Estimates from a network trained on simulations for possibly hypothetical materials:

[ML-r2SCAN meta-GGA] amorphous Co–Si–B–Te (68 at.% Co, 4 at.% Si, 12 at.% B and 16 at.% Te) (remark: a learned potential made the glass): density = 7.95 g/cm³
[ML-r2SCAN+rVV10] amorphous Ag–Si–Sb–Se (26 at.% Ag, 8 at.% Si, 18 at.% Sb and 48 at.% Se) (remark: a learned potential made the glass): density = 5.87 g/cm³
[ML-r2SCAN+rVV10] amorphous As24In13Sn63 (remark: a learned potential made the glass): density = 6.27 g/cm³
[ML-r2SCAN+rVV10] amorphous W–Ag–Se (49 at.% W, 11 at.% Ag and 40 at.% Se) (remark: a learned potential made the glass): density = 11.11 g/cm³
[ML-r2SCAN+rVV10] amorphous Sr0.55Ti0.26Zr0.1Al0.09Ox (remark: a learned potential made the glass): density = 4.26 g/cm³
[ML-r2SCAN+rVV10] amorphous Ti0.38Zr0.36Pb0.26Ox (remark: a learned potential made the glass): density = 5.80 g/cm³
[ML-r2SCAN meta-GGA] Fe–Zr–Si glass (86 at.% Fe, 6 at.% Zr and 8 at.% Si) (remark: a learned potential made the glass): density = 7.34 g/cm³
[ML-r2SCAN meta-GGA] amorphous B70Fe14Y16 (remark: a learned potential made the glass): density = 5.18 g/cm³
[ML-r2SCAN+rVV10] amorphous Te0.48Nb0.33P0.19Ox (remark: a learned potential made the glass): density = 4.68 g/cm³
[ML-r2SCAN meta-GGA] Co–Ga–B glass (60 at.% Co, 11 at.% Ga and 29 at.% B) (remark: a learned potential made the glass): density = 8.03 g/cm³
[ML-r2SCAN+rVV10] amorphous Ge–Sb–Te (6 at.% Ge, 5 at.% Sb and 89 at.% Te) (remark: a learned potential made the glass): density = 5.71 g/cm³
[ML-r2SCAN+rVV10] amorphous Bi–Te–Se (17 at.% Bi, 72 at.% Te and 11 at.% Se) (remark: a learned potential made the glass): density = 5.95 g/cm³
[ML-r2SCAN+rVV10] amorphous Sn0.52Hf0.34Zr0.08In0.06Ox (remark: a learned potential made the glass): density = 7.46 g/cm³
[ML-r2SCAN+rVV10] amorphous Ge–Si–Te (33 at.% Ge, 13 at.% Si and 54 at.% Te) (remark: a learned potential made the glass): density = 5.05 g/cm³
[ML-r2SCAN+rVV10] amorphous Zr0.4Al0.25Nb0.21Y0.14Ox (remark: a learned potential made the glass): density = 4.87 g/cm³
[ML-r2SCAN meta-GGA] Ti–Co–B glass (54 at.% Ti, 26 at.% Co and 20 at.% B) (remark: a learned potential made the glass): density = 5.69 g/cm³
[ML-r2SCAN+rVV10] amorphous Mg67Al19La14 oxynitride with 53% N (remark: a learned potential made the glass): density = 3.63 g/cm³
[ML-r2SCAN+rVV10] amorphous ZnZrOx (Zn:Zr = 87:13) (remark: a learned potential made the glass): density = 5.53 g/cm³
[ML-r2SCAN meta-GGA] Al–Ga–Ni glass (55 at.% Al, 24 at.% Ga and 21 at.% Ni) (remark: a learned potential made the glass): density = 4.86 g/cm³
[ML-r2SCAN meta-GGA] amorphous Ni48B52 (remark: a learned potential made the glass): density = 6.93 g/cm³
[ML-r2SCAN+rVV10] amorphous Al0.51Ti0.32Mg0.17Ox (remark: a learned potential made the glass): density = 3.40 g/cm³
[ML-r2SCAN+rVV10] amorphous Zn0.71Te0.29Ox (remark: a learned potential made the glass): density = 5.60 g/cm³
[ML-r2SCAN+rVV10] amorphous Ge–P–Te (14 at.% Ge, 6 at.% P and 80 at.% Te) (remark: a learned potential made the glass): density = 5.41 g/cm³
[ML-r2SCAN+rVV10] amorphous Zr0.49Si0.44La0.07Ox (remark: a learned potential made the glass): density = 4.13 g/cm³
[ML-r2SCAN+rVV10] amorphous As–P–Se–S (13 at.% As, 27 at.% P, 22 at.% Se and 38 at.% S) (remark: a learned potential made the glass): density = 3.06 g/cm³
[ML-r2SCAN+rVV10] amorphous Hf42Si37Ni12Al9 oxide (remark: a learned potential made the glass): density = 5.78 g/cm³
[ML-r2SCAN meta-GGA] amorphous Fe87B6Ni7 (remark: a learned potential made the glass): density = 7.63 g/cm³
[ML-r2SCAN meta-GGA] amorphous Fe–Cr–Si–P (39 at.% Fe, 15 at.% Cr, 13 at.% Si and 33 at.% P) (remark: a learned potential made the glass): density = 5.89 g/cm³
[ML-r2SCAN+rVV10] amorphous Ga58Si27Fe15 oxide (remark: a learned potential made the glass): density = 4.17 g/cm³
[ML-r2SCAN meta-GGA] amorphous Zr–Co–B (25 at.% Zr, 21 at.% Co and 54 at.% B) (remark: a learned potential made the glass): density = 6.47 g/cm³
[ML-r2SCAN meta-GGA] Fe–B–P glass (89 at.% Fe, 8 at.% B and 3 at.% P) (remark: a learned potential made the glass): density = 7.44 g/cm³
[ML-r2SCAN+rVV10] amorphous Ga–Si–Te (33 at.% Ga, 14 at.% Si and 53 at.% Te) (remark: a learned potential made the glass): density = 4.95 g/cm³